Properties predicted by machine learning for possibly hypothetical materials (not calculations):

Calculations on SrGe2O5(10-1) (space group No. 15) (from the bulk band edges) with ML-HSE06 hybrid DFT yield an electron affinity of 3.62 eV.
With ML-r²SCAN+rVV10, we obtain for the (10-1) surface of BiIn3Se6 (space group P21/m) (from the bulk band edges) an electron affinity of 4.72 eV.